Output of a DFT surrogate for materials that may not exist.

(Y,C)O_x-inserted amorphous SiO₂/HfO₂ (inserted cations: 75% Y, 25% C) / ML-r²SCAN (remark: a learned potential made the glass; this method failed a lab check; the HfO2 is largely crystalline) / threshold shift -0.385 V
amorphous SiO2/HfO2 with an oxide layer of 75% Ta and 25% Y / ML-r²SCAN (remark: a learned potential made the glass; this method failed a lab check; the HfO2 is largely crystalline) / threshold shift -0.167 V
(In,Tl)O_x-inserted amorphous SiO₂/HfO₂ (inserted cations: 75% In, 25% Tl) / ML-r²SCAN (remark: a learned potential made the glass; this method failed a lab check; the HfO2 is largely crystalline) / threshold shift -0.507 V
(Al,Po)O_x-inserted amorphous SiO₂/HfO₂ (inserted cations: 50% Al, 50% Po) / ML-r²SCAN (remark: a learned potential made the glass; this method failed a lab check; the HfO2 is largely crystalline) / threshold shift -0.600 V